# Neural-network predictions for real and hypothetical materials (not calculations)

* triclinic Al6 As11 In6 Sb1 (#1), Hᵢ defect: an ML model of the study of a defect (r²SCAN+rVV10, against HSE06's band edges) (remark: further charges may be stable) defect formation energy E_f (EF at midgap, most favorable chemical potentials) 1.81 eV